Surrogate-model predictions for possibly hypothetical materials (not first-principles results):

| crystal | symmetry | theory | estimated band gap [eV] |
|---|---|---|---|
| hexagonal Sc6Sb2N5 | P6_3/mmc | ML-DFT-HSE06 | 0.00 |
| Ra4Pt5Pb6O20 | C2 | ML-DD-r2SCANH with spin-orbit coupling | 2.45 |
| monoclinic Li8Sr3Ca3Si4N12 | P2 | ML-DD-r2SCANH with spin-orbit coupling | 4.28 |
| cubic Cd7O12 | Im-3 | ML-DFT-HSE06 | 2.02 |